TlMgTaSe4 (space group P21/m) was studied in ML-HSE06, where its predicted band gap equals 2.2 eV. Within ML-HSE06, YPt2O4 (space group P-1) is found to have a predicted band gap of 0.0 eV. Within ML-HSE06, TlCdAgAs2 (space group P-4m2) is found to have a predicted band gap of 0.0 eV. Within ML-QSGW, Na2PtSe2 (space group Cmc21) is found to have a predicted band gap of 2.6 eV. Within ML-HSE06, KLiAm2O4 (space group Cmcm) is found to have a predicted band gap of 1.8 eV. Within ML-HSE06, RbCa2La3N2Cl8 (space group I-42m) is found to have a predicted band gap of 3.7 eV. LiMoGe26P26 (space group R3m) was studied in ML-HSE06, where its predicted band gap equals 0.6 eV. Ra2La6Lu4Sc6Pb3O32 (space group P1) was studied in ML-HSE06, where its predicted band gap equals 3.8 eV. Ac2Y3Bi3O12 (space group Im-3m) was studied in ML-G0W0 with spin-orbit coupling, where its predicted band gap equals 3.6 eV. Within ML-HSEsol, Cs7BaPt4I24 (space group Fmm2) is found to have a predicted band gap of 0.0 eV. Zr2AlN MAX phase was studied in ML-HSE06, where its predicted band gap equals 0.0 eV. PbCaNiF6 (space group I4) was studied in ML-HSE06, where its predicted band gap equals 5.8 eV.